Surrogate-model predictions

2H-AlN, substitutional Sr on the Al site and a single C atom replacing N on neighbouring sites by estimated HSE06 -> binding energy for C_N(-1) + Sr_Al(-1) → C_N–Sr_Al(-2) -0.88 eV
α-Al2O3, Si-on-O substitution in the first coordination shell of one Li atom in place of a host Al atom by ML-HSE06 -> binding energy associated with Li_Al(0) + Si_O(+6) → Li_Al–Si_O(+6) 4.8 eV
Si2N2O in Cmc21, one As atom in place of a host N atom paired with Cl occupying one N site at nearest-neighbour distance by estimated HSE06 -> binding energy (attraction positive) for As_N(0) + Cl_N(-2) → As_N–Cl_N(-2) 0.57 eV
polar orthorhombic HfO2 in Pca21, Be at a site normally held by Hf in the first coordination shell of O substituting for Hf by ML-HSE06 -> energy released by the reaction Be_Hf(0) + O_Hf(+1) → Be_Hf–O_Hf(+1) 1.5 eV
alpha-quartz GeO2, Fe at a site normally held by Ge and P occupying one O site on neighbouring sites by ML-estimated HSE06 -> binding energy, neutral complex from neutral partners 1.8 eV
SiGe, ordered as zinc blende (the real alloy is random), nearest-neighbour pair of Be on the Si sublattice and In on the Si sublattice by surrogate HSE06 -> binding energy (positive if they attract) (between neutral defects) 0.04 eV
hafnon, HfSiO4, carbon in place of one silicon atom beside boron replacing a silicon atom by ML-estimated HSE06 -> binding energy in the neutral charge state 0.61 eV
bulk hexagonal BN, Y_B substitutional defect in the first coordination shell of a single Si atom replacing N by surrogate HSE06 -> binding energy for E_F pinned at the valence band's top 3.11 eV
4H-SiC, Zn at a site normally held by C adjacent to C substituting for Si by ML-HSE06 -> binding energy of the neutral pair 2.11 eV
beta-Ga2O3, F on O's site next to interstitial Ga by ML-predicted HSE06 -> binding energy evaluated at mid-gap -1.16 eV
silicon, Sb-on-Si substitution as a nearest neighbour of Pd on the Si sublattice by ML-HSE06 -> association energy for Pd_Si(-1) + Sb_Si(+1) + e⁻ → Pd_Si–Sb_Si(-1) 0.69 eV
Hf0.5Zr0.5O2 in hafnia's polar orthorhombic form, with Hf and Zr in alternate (001) planes, nearest-neighbor pair of Li replacing a Hf atom and an Al atom occupying a Hf site by estimated HSE06 -> binding energy of the pair in charge state -2 0.91 eV
2H-WSe2 in P63/mmc, arsenic at a selenium site paired with a lithium atom at an interstitial site by estimated HSE06 -> equilibrium binding energy at the conduction band's bottom 0.51 eV
rutile SnO2, Ge on Sn's site next to Mg on Sn's site by surrogate HSE06 -> pair binding energy (Ge_Sn(+1) + Mg_Sn(+1) → Ge_Sn–Mg_Sn(+2)) 0.31 eV
α-quartz SiO2, nearest-neighbor pair of Cd replacing a Si atom and C substituting for Si by ML-HSE06 -> binding energy (positive if they attract) (C_Si(+1) + Cd_Si(0) → C_Si–Cd_Si(+1)) 1.55 eV
CuAu-I ordered InGaAs2 in P-4m2, Y_In-Zr_Ga pair, an ordered alloy by surrogate HSE06 -> binding energy when E_F lies at the conduction band's bottom 0 eV
α-Ge, In substituting for Ge paired with interstitial Ni at nearest-neighbour distance by ML-predicted HSE06 -> binding energy (positive if they attract) (between neutral defects) 0.39 eV
2H-MoS2 in P63/mmc, Al at a Mo site next to a missing S atom by surrogate HSE06 -> neutral binding energy 0.59 eV
monoclinic ZrO2, interstitial Ni and the Cd-on-Zr substitution on neighbouring sites by estimated HSE06 -> binding energy with pair and constituents neutral 4.6 eV
wurtzite GaN in P63mc, O on the N sublattice with the Li_i defect as its nearest neighbour by ML-estimated HSE06 -> pair binding energy at total charge +2 -0.55 eV
zinc-blende GaAs, nitrogen atom at an interstitial site beside yttrium in place of one gallium atom by surrogate HSE06 -> fixed-charge binding energy for Y_Ga(0) + N_i(0) → Y_Ga–N_i(0) 0.35 eV
zincite (ZnO), nearest-neighbour pair of the Ge_Zn substitutional defect and Ni substituting for Zn by ML-estimated HSE06 -> binding energy of the neutral pair 0.14 eV
InGaZnO4 in P2/m, zinc substituting for gallium beside lanthanum on the zinc site, an ordered alloy by ML-HSE06 -> binding energy (positive if they attract) (La_Zn(+1) + Zn_Ga(0) → La_Zn–Zn_Ga(+1)) 0.15 eV
zinc-blende ZnSe, Al_Zn substitutional defect paired with Zr on the Zn sublattice at nearest-neighbour distance by surrogate HSE06 -> binding energy evaluated at mid-gap -0.61 eV